We used a machine-learned model to estimate what the named method would give for every value below; these are not calculations or measurements. Some random noise has been added.

Within the ML-estimated r2SCAN approximation, the relaxed film-substrate work of separation for TiN(001) deposited over 9.8 atoms/nm² of C on ThO2(110) (fluorite structure) (remark: not checked against measurements) takes the value 0.75 J/m2.
At the ML-estimated r2SCAN+rVV10 level, the interfacial work of separation (both surfaces relaxed, impurity retained by the one that binds it more strongly) for Pt3Sn(111) on V-ended aluminium diboride-type VB2(0001) with F at 3/4 monolayer coverage between them (remark: this method has passed no lab check, and failed one on pairs that react) is about 0.4 J/m².
ML-estimated HSE06 puts the defect binding energy (pair and separate parts all uncharged, positive means bound) for the nearest-neighbour pair of one P atom in place of a host B atom and the Ru_B substitutional defect in zinc-blende BAs at 0.7 eV.
ML-estimated HSE06 neutral complex binding energy for As on the Si sublattice paired with an interstitial W atom at nearest-neighbour distance in silicon: -0.1 eV.
According to ML-estimated HSE06, the pair binding energy (neutral charge states, negative if unbound) for one Br atom in place of a host O atom next to a single Zr interstitial in bixbyite In2O3 equals -1.5 eV.
For the segregation energy per atom (most stable interface position minus a position inside the semiconductor) for Os on Si(110) with B substituting for Si at the interface (remark: an idealized interface), the ML-estimated r2SCAN value is about -1.0 eV.
Evaluating the work of separation after relaxation for the Al3Sc(111)/WSi2(001) (molybdenum disilicide structure) interface after the addition of 13.4 F atoms per square nanometre (remark: not checked against measurements) with ML-estimated r2SCAN gives 0.06 J/m².
In the ML-estimated r2SCAN+rVV10 description of the CuPd(110)/β-YF3-type YF3(001) interface with 1.3e15 O atoms per square centimetre (remark: this method failed a lab check: a work of adhesion's change between two substrates), the relaxed separation energy per unit area is about 1.0 J/m2.
For the total association energy (energy released when the vacancy and all dopants come together, all species neutral) of a vacancy whose nearest neighbours include one Bi and three C in silicon, ML-estimated HSE06 yields about 3.80 eV.
